Estimates, from a fitted model

# ML-estimated phonon thermal conductivity [W/(m K)]
NbAuRu$_{2}$, 10
CsBaSb, 0.61
AsBi3GaTe7, 0.48
NiS3Si, 9
Sr$_{3}$EuV$_{2}$ReO$_{10}$, 3.7
BaCaNbAlSi3, 3.0
Ce$_{0.25}$La$_{0.75}$Ni$_{0.8}$Bi$_{2}$, 1.3
ScTeSb$_{2}$ (Im$\bar{3}$, cubic), 2.5
CaHg$_{2}$Sb$_{2}$, 0.8
Ga$_{0.2}$Cu$_{2}$Si$_{0.8}$Se$_{3}$, 2.0
Ca(FeAs$_{3}$)$_{4}$, 3.8
Ho$_{5}$Si$_{2}$Sb$_{1.4}$Li$_{0.6}$, 2.3
Cs3Sr2Li2Sb3, 0.62
tetragonal NdCu₄S₂ (I4/mmm, tetragonal), 1.6
Mg$_{2}$YbSn$_{2}$ (P$\bar{3}$m1, trigonal), 2.7
CoSi$_{0.96}$Ge$_{0.04}$, 8
PdTi(CoBr)2, 3.8
YbPd$_{2}$Sb$_{2}$, 1.9
Mo$_{0.1}$Os$_{0.907}$S$_{2}$, 18
Eu$_{0.9408}$Sr$_{0.0192}$Fe$_{4}$Sb$_{11.94}$, 1.6
Gd3.6Ga0.4S6, 1.5
HgTeAs$_{2}$, 0.8
La2Ga5P2, 2.5
SiBi$_{0.98}$Eu$_{0.02}$O$_{3}$, 2.0